Estimated by a model fitted to DFT

Crystal, Theory, Remark, Result
P-3m1 SrZn2P2(0001) on P-3m1 CaI2(0001), ML-estimated r²SCAN+rVV10, -, work of separation per unit area 0.23 J m-2
cubic CuCl (111)A on tetragonal BaSe₃ (100), ML-estimated r²SCAN+rVV10, -, work of separation per unit area 0.96 J m-2
Fm-3m SrS(100) on I-42m Cu2CdGeTe4(001), ML-estimated r²SCAN+rVV10, -, work of separation per unit area 0.64 J m-2
Im-3m Ra(110) on P-3m1 Mg3Nb6O11(11-20), ML-estimated r²SCAN+rVV10, this method failed a lab check: work of separation, work of separation per unit area 1.54 J m-2
Zr (0001) coating on MgO (001), ML-estimated r²SCAN+rVV10, this method failed a lab check: a work of adhesion's change between two substrates, interface separation energy 1.31 J m-2
Pm-3n V3Sn(100) on R-3m CdCN2(01-12), ML-estimated r²SCAN+rVV10, this method failed a lab check: work of separation, work of separation per unit area 1.63 J m-2
cubic TaN (100) on tetragonal FePd (001), ML-estimated r²SCAN+rVV10, -, work of separation per unit area 3.55 J m-2
hexagonal LiPd (10-10) on orthorhombic SrCaSi (001), ML-estimated r²SCAN+rVV10, this method failed a lab check: work of separation, work of separation per unit area 2.23 J m-2
orthorhombic SrHfO₃ (010) on rock-salt KH (100), ML-estimated r²SCAN+rVV10, -, work of separation per unit area 1.62 J m-2
hexagonal LaSeF (10-10) on β-YSF (10-10), ML-estimated r²SCAN+rVV10, -, work of separation per unit area 0.71 J m-2
marcasite-type CuSe₂ (001) on rhombohedral RbTmS₂ (10-11), ML-estimated r²SCAN+rVV10, this method failed a lab check: work of separation, work of separation per unit area 0.62 J m-2
β-Mo₂N (100) on rhombohedral TlSbTe₂ (0001), ML-estimated r²SCAN+rVV10, this method failed a lab check: work of separation, work of separation per unit area 0.86 J m-2
cubic ZnSe (100) on cubic InP (100), ML-estimated r²SCAN+rVV10, -, work of separation per unit area 1.97 J m-2
GaSe (0001) [P6₃/mmc] on cubic SiC₂N₄ (110), ML-estimated r²SCAN+rVV10, -, work of separation per unit area 0.06 J m-2
Pm-3m AuZn(100) on P21/c Ba3P14(010), ML-estimated r²SCAN+rVV10, this method failed a lab check: work of separation, work of separation per unit area 0.93 J m-2
CsCl-type TbZn (100) on tetragonal TiAl (101), ML-estimated r²SCAN+rVV10, -, work of separation per unit area 2.97 J m-2
cubic ZrMo₂ (111) on hexagonal Pd₂Si (0001), ML-estimated r²SCAN+rVV10, -, work of separation per unit area 4.09 J m-2
Sb (0001) coating on LiYF₄ (112), ML-estimated r²SCAN+rVV10, this method failed a lab check: a work of adhesion's change between two substrates, interface separation energy 0.23 J m-2
P63/mmc Pt2B(10-10) on R-3m Ba3Nb2O8(0001), ML-estimated r²SCAN+rVV10, this method failed a lab check: work of separation, work of separation per unit area 0.57 J m-2
Sb (0001) coating on Ta₂Si (112), ML-estimated r²SCAN+rVV10, "this method has passed no lab check, and failed one on pairs that react", interface separation energy 1.58 J m-2
cubic CoGa (110) on rhombohedral BaTiF₆ (11-20), ML-estimated r²SCAN+rVV10, this method failed a lab check: work of separation, work of separation per unit area 0.39 J m-2
tetragonal ZrO₂ (100) on rhombohedral Bi₂Te₂Se (0001), ML-estimated r²SCAN+rVV10, -, work of separation per unit area 0.46 J m-2
tetragonal SrTiN₂ (001) on tetragonal InGaAs₂ (001) [zincblende (100)], ML-estimated r²SCAN+rVV10, -, work of separation per unit area 1 J m-2
monoclinic CuAl (11-2) on cubic RuAl (100), ML-estimated r²SCAN+rVV10, -, work of separation per unit area 5.24 J m-2